Properties predicted by machine learning for known or invented materials (not first-principles results).

Formula  Functional  Remark  Hole barrier [eV]
gallium nitride (000-1)/LaCu2 interface  ML-r2SCAN with HSE06 band edges  this method failed a lab check  2.05